* Au3Ca2InSi4 in #115: ML-DFT (r2SCAN) cohesive energy including spin-orbit coupling 3.98 eV per atom
* Cd2MgSe2Te in #36: ML-r²SCAN+rVV10 ratio of bulk to shear moduli (K/G) 3.42
* LaMgO3 in #11: ML-DFT (r2SCAN) atomisation energy per atom 5.83 eV per atom
* AuRhVZn in #99: ML-DFT (r2SCAN) longitudinal wave speed c_L 4.61 km/s
* Ho2Sc in P2/m: ML-DFT (r2SCAN) atomisation energy per atom 4.16 eV per atom
* HfGd5B4 in P4/m: ML-DFT (r2SCAN) R(450 nm) 41.5 %
* Al2FeGa2IrTa2 in #187: ML-DFT (r2SCAN) volume-normalised absorption cross-section of a small spherical particle in water over 700–1350 nm 4.29 μm²/μm³
* Ag18Ca4Ir4Si15 in #8: ML-DFT (r2SCAN) density of electronic states at ε_F 0.293 per eV per atom
* RbSbTeO6 in P-31c, neutral O vacancy: ML-hybrid DFT (HSE06) change in net spin moment caused by a single vacancy 0.001 μB
* BrLaO3Zn2 in #167: ML-r²SCAN shifted to the HSE06 gap Abbe value 30.7
* Ba5Sr2Y5 in P4/mmm: ML-DFT (r2SCAN) ρλ product along the least favorable axis 116 ×10⁻¹⁶ Ω m²
* B2Be2CaFLiO6 in #9: ML-DFT (r2SCAN) hole DOS mass m_dh 8.2 m_e
* N4Sc3 in #128: ML-DFT (r2SCAN) Debye temperature from the mean phonon frequency 744 K
* CaMg14NiO16 in #2: ML-r²SCAN+U separation between the lowest conduction band and the next one of the same spin 0.07 eV
* Bi2Hf6Mn in #189: ML-DFT (r2SCAN) mean-field ordering temperature 626 K
* CaCo3Ge3Zn3Zr3 in #174: ML-DFT (r2SCAN) imaginary dielectric function ε_2(633 nm) 23.4
* HfMnNbO8Ti in #15: ML-r²SCAN+U highest zone-centre LO frequency 833 cm⁻¹
* BaBi4Co6Cu3Ir2 in #123: ML-DFT (r2SCAN) average sound speed v_avg 1.99 km/s
* Br3GaNi12Pu10U10 in #160: ML-r²SCAN+rVV10 density of states at the Fermi level 1.08 per eV per atom
* Cr7Mg5O16 in #20: ML-DFT (r2SCAN) maximum on-site magnetic moment 2.39 μB
* Ba2Pb2Cu2TaO8Cl in P4/mmm: ML-DFT (r2SCAN) average phonon frequency ⟨ω⟩ 255 cm⁻¹
* Zn4In3Cu2Ge2Se9 in P-3m1: ML-r²SCAN+rVV10 R(633 nm) 27.1 %
* B2Ba2CsF6H5O5 in #2: ML-DFT (r2SCAN) normal-incidence reflectance below the band gap 0.0428
* O in #225, at T = 300 K: ML-DFT (r2SCAN) median heat-carrier lifetime 2.80 ps
* CsCu3S2Se in #131: ML-DFT (r2SCAN) phonon free energy F_ph(298 K) -37 meV per atom
* Ga4Mg3Ti in #139: ML-DFT (r2SCAN) ρ_calc 4.80 g/cm^3
* (130) AsBiMg2O6 surface in #36: ML-DFT (r2SCAN) energy of filled surface states above the top of the valence band 0.61 eV
* AsNiO4Sb in #55: ML-r²SCAN+U E(lowest non-FM order) − E(FM) -8 meV per magnetic atom
* NaGaTe2 in Cmc21: ML-DFT (r2SCAN) shear-wave speed c_s 1.39 km/s
* P63/mmc Er(0001) on Pbca ZrS2(011): ML-r²SCAN+rVV10 shortest distance across the interface 2.62 Å
* Ge3Se3Tb2 in #148: ML-r²SCAN+rVV10 ρ_calc 6.70 g/cm^3
* Gd2Mo3O12 in P-421m: ML-hybrid DFT (HSE06) magnetic moment per atom 0.000 μB per atom